Estimates, from a fitted model

RT ML-estimated heat of formation of KO2Tl: -1.14 eV/at.